Predictions of a model fitted to DFT for possibly hypothetical materials (not calculations).

formula & symmetry & system & method & remark & ionization potential [eV] \\
\hline
Sr3HgV12O32 & No. 12 & (310) surface plane, from the bulk band edges & ML-hybrid DFT (HSE06) & - & 7.26 \\
Ca2Ce3O8 & No. 12 & (110) surface plane, from the bulk band edges & ML-hybrid DFT (HSE06) & - & 6.28 \\
CsUO2(BO3) & No. 57 & (100) surface plane, from the bulk band edges & ML-DFT (r2SCAN) & - & 5.77 \\
CuAlSeS & No. 9 & (010) surface plane, from the bulk band edges & ML-DFT (r2SCAN) & - & 5.48 \\
BiFeS3 & No. 54 & (101) surface plane, from the bulk band edges & ML-hybrid DFT (HSE06) & - & 6.24 \\
CoAsP & P21 & (20-1) surface, from the bulk band edges & ML-hybrid DFT (HSE06) & - & 5.42 \\
SnAl2Se4 & I-4 & (100) surface, from the bulk band edges & ML-hybrid DFT (HSE06) & - & 6.31 \\
KNbAl2O6 & No. 31 & (110) surface plane, from the bulk band edges & ML-hybrid DFT (HSE06) & - & 7.28 \\
Sr5Tc2N7 & No. 2 & (010) surface plane, from the bulk band edges & ML-DFT (r2SCAN) & - & 2.01 \\
Wadsley–Roth Nb9O21(VO4) & - & (120) surface plane, from the bulk band edges & ML-DFT (r2SCAN) & - & 8.05 \\
C16H18S2 & No. 2 & (11-2) surface plane, from the bulk band edges & ML-r2SCAN+rVV10 & - & 5.24 \\
CaNiGe2O6 & No. 14 & (001) surface plane, from the bulk band edges & ML-DFT (r2SCAN) & - & 5.82 \\
Zn2PtO4 & No. 65 & (110) surface plane, from the bulk band edges & ML-DFT (r2SCAN) & - & 5.31 \\
NiFeO(PO4) & No. 62 & (001) surface plane, from the bulk band edges & ML-hybrid DFT (HSE06) & - & 7.56 \\
TaP2NCl12 & No. 5 & (001) surface plane, from the bulk band edges & ML-hybrid DFT (HSE06) & - & 8.04 \\
Mn4CoNi3Se3S9 & No. 2 & (011) surface plane, from the bulk band edges & ML-hybrid DFT (HSE06) & - & 6.12 \\
Na4O3 & I41/amd & (112) surface, from the bulk band edges & ML-DFT (r2SCAN) & - & 2.54 \\
Dy5AgBi2Te2S9 & No. 62 & (101) surface plane, from the bulk band edges & ML-DFT (r2SCAN) & 4f levels left out & 5.64 \\
Ba2NaRuS2O11 & R3c & (10-17) surface, from the bulk band edges & ML-DFT (r2SCAN) & - & 5.36 \\
Sc3WN5 & No. 2 & (010) surface plane, from the bulk band edges & ML-DFT (r2SCAN) & - & 4.61 \\
KRbB10O16 & P1 & (10-1) surface, from the bulk band edges & ML-hybrid DFT (HSE06) & - & 8.25 \\
ZnAl2Se4 & No. 227 & (100) surface plane, from the bulk band edges & ML-hybrid DFT (HSE06) & - & 6.53 \\
YTa3O9 & No. 62 & (011) surface plane, from the bulk band edges & ML-DFT (r2SCAN) & - & 7.04 \\
Cu3NbS4 & P-43m & (100) surface, from the bulk band edges & ML-hybrid DFT (HSE06) & - & 5.24 \\